Machine-learning estimates, not calculations

Within ML-estimated r2SCAN+rVV10, P4₂/mnm CoF₂(101)/I4̄2d AgInSe₂(110) is found to have a work of separation (WoS) of 0.5 J/m².
Within ML-estimated r2SCAN+rVV10, Im3̄m Fe(110)/Pnma NiGe(001) is found to have a work of separation (WoS) of 3.2 J/m².
Within ML-estimated r2SCAN+rVV10, P6₃22 Ni₃N(0001)/Im3̄m Nb(111) is found to have a work of separation (WoS) of 5.2 J/m².
Within ML-estimated r2SCAN+rVV10, C2/m Pt₃Si(110)/Fm3̄m NaCl(100) (remark: this method failed a lab check: work of separation) is found to have a work of separation (WoS) of 0.5 J/m².
Within ML-estimated r2SCAN+rVV10, I4/mcm Zr₂Ni(110)/Fd3̄m LuRh₂(111) is found to have a work of separation (WoS) of 5.3 J/m².
Im3̄m W(111)/R3̄m Bi(0001) was studied in ML-estimated r2SCAN+rVV10, where its work of separation (WoS) equals 2.2 J/m².
Within ML-estimated r2SCAN+rVV10, Pnma Nb2C(100) on Fm-3m BaS(100) (remark: this method failed a lab check: work of separation) is found to have a work of separation (WoS) of 1.3 J/m².
Within ML-estimated r2SCAN+rVV10, Cmcm CaAg(001) on Pm-3m CoAl(110) is found to have a work of separation (WoS) of 2.2 J/m².
Within ML-estimated r2SCAN+rVV10, Fm3̄m ThN(100)/Fm3̄m Ir(100) is found to have a work of separation (WoS) of 3.9 J/m².
P63/mmc GaSe(0001) on P-3m1 HfSe2(0001) was studied in ML-estimated r2SCAN+rVV10, where its work of separation (WoS) equals 0.3 J/m².
Pm-3m ScPd3(100) on I4/mcm KN3(112) was studied in ML-estimated r2SCAN+rVV10 (remark: this method failed a lab check: work of separation), where its work of separation (WoS) equals 0.8 J/m².
Within ML-estimated r2SCAN+rVV10, I4₁md NbP(001)/R3̄m CdCl₂(0001) (remark: this method failed a lab check: work of separation) is found to have a work of separation (WoS) of 1.7 J/m².
P2₁3 PdGa(100)/Fm3̄m PbF₂(111) was studied in ML-estimated r2SCAN+rVV10 (remark: this method failed a lab check: work of separation), where its work of separation (WoS) equals 0.6 J/m².
C2/m Pt₃Si(111̄)/Pnnm FeSe₂(001) was studied in ML-estimated r2SCAN+rVV10 (remark: this method failed a lab check: work of separation), where its work of separation (WoS) equals 2.2 J/m².
I4/m Hf₅Te₄(100)/Fm3̄m HgPo(110) was studied in ML-estimated r2SCAN+rVV10, where its work of separation (WoS) equals 1.2 J/m².
Within ML-estimated r2SCAN+rVV10, Fm3̄m Co₂FeAl(111)/P6/mmm YSi₂(112̄0) is found to have a work of separation (WoS) of 4.1 J/m².
Within ML-estimated r2SCAN+rVV10, Pm-3m Po(100) on P-31c Ti6O(0001) is found to have a work of separation (WoS) of 2.7 J/m².
P3̄1m Ta₂N(0001)/Pnma BaCO₃(100) was studied in ML-estimated r2SCAN+rVV10 (remark: this method failed a lab check: work of separation), where its work of separation (WoS) equals 1.5 J/m².
R3̄ Mo₃Te₄(101̄1)/Pnma Nb₂C(100) was studied in ML-estimated r2SCAN+rVV10, where its work of separation (WoS) equals 2.3 J/m².
C2/m Nb₂Se(001)/P2₁/m HfTe₃(001) was studied in ML-estimated r2SCAN+rVV10, where its work of separation (WoS) equals 0.7 J/m².
the Si-ended Ti₃SiC₂(0001) (312 MAX type)/Re(0001) interface was studied in ML-estimated r2SCAN+rVV10 (remark: this method has passed no lab check, and failed one on pairs that react), where its interfacial cleavage energy equals 4.6 J/m².
Fm3̄m ZrB₁₂(110)/P6/mmm AlB₂(0001) was studied in ML-estimated r2SCAN+rVV10, where its work of separation (WoS) equals 3.1 J/m².
I4₁/amd WB(112)/Fm3̄m Ag(110) was studied in ML-estimated r2SCAN+rVV10, where its work of separation (WoS) equals 2.3 J/m².
Within ML-estimated r2SCAN+rVV10, Pm3̄m HfRu(100)/Pmn2₁ Cu₂MgSiSe₄(010) (remark: this method failed a lab check: work of separation) is found to have a work of separation (WoS) of 2.3 J/m².